These calculated values have been blurred a little, so none is exact.

Within the approximate r²SCAN+rVV10 with HSE06 band edges approximation, the valence offset (film less substrate) for a cubic BP(110)/SnSe(100) (Pnma) junction takes the value about 0.2 eV.
For a rhombohedral TiNb₃O₆(10-11)/cubic GaP(110) junction, the valence offset (film less substrate) at the approximate r²SCAN+rVV10 with HSE06 band edges level of theory is about -0.2 eV.
Entry for a hexagonal BN(0001)/orthorhombic PtO₂(010) junction: approximate r²SCAN+rVV10 with HSE06 band edges valence offset (film less substrate) = about 0.98 eV.
For a system consisting of a rhombohedral BaSnF₆(10-10)/SiO₂(001) (P4₁2₁2) junction, the approximate r²SCAN+rVV10 with HSE06 band edges valence offset (film less substrate) is about -1.72 eV.
Within the approximate r²SCAN+rVV10 with HSE06 band edges approximation, the valence offset (film less substrate) for an orthorhombic Bi₂TeO₅(100)/cubic Cu₃TaSe₄(110) junction takes the value -1.0 eV.
Approximate r²SCAN+rVV10 with HSE06 band edges predicts the valence offset (film less substrate) for an orthorhombic GeS(100)/hexagonal MoTe₂(0001) junction to be -0.41 eV.
The entry for F-43m BeTe(110) on Fm-3m Ba2MgWO6(110) records the approximate r²SCAN+rVV10 with HSE06 band edges valence offset (film less substrate) as 2.92 eV.
As for a cubic GeTe(110)/cubic Bi₂Sn₂O₇(110) junction, the valence offset (film less substrate) with approximate r²SCAN+rVV10 with HSE06 band edges comes out at 3.91 eV.
The entry for an orthorhombic AlGaN₂(110) [wurtzite (10-10)]/trigonal HfS₂(0001) junction records the approximate r²SCAN+rVV10 with HSE06 band edges valence offset (film less substrate) as 0.4 eV.
Q: What is the approximate r²SCAN+rVV10 with HSE06 band edges valence offset (film less substrate) for a tetragonal HfO₂(001)/cubic CaO(100) junction? A: about -2.0 eV.
The table lists the approximate r²SCAN+rVV10 with HSE06 band edges valence offset (film less substrate) for an orthorhombic PdS₂(001)/orthorhombic SiSe₂(010) junction as about 0.95 eV.
Note on Pnma PrScO3(101) on Pbca ZnSb(100) (remark: 4f levels left out): valence offset (film less substrate) with approximate r²SCAN+rVV10 with HSE06 band edges is -2.10 eV.
Note on a cubic CsH(100)/cubic Ge(100) junction: valence offset (film less substrate) with approximate r²SCAN+rVV10 with HSE06 band edges is -1.4 eV.
The short answer is that the approximate r²SCAN+rVV10 with HSE06 band edges valence offset (film less substrate) for a chalcopyrite CuAlTe₂(001)/orthorhombic PbZrO₃(001) junction is about 0.36 eV.
Approximate r²SCAN+rVV10 with HSE06 band edges puts the valence offset (film less substrate) for a tetragonal SrTiN₂(001)/cubic CaSe(100) junction at 1.2 eV.
For a rhombohedral Ga₇Te₁₀(01-12)/cubic ZnSe(110) junction, the approximate r²SCAN+rVV10 with HSE06 band edges valence offset (film less substrate) is 0.51 eV.
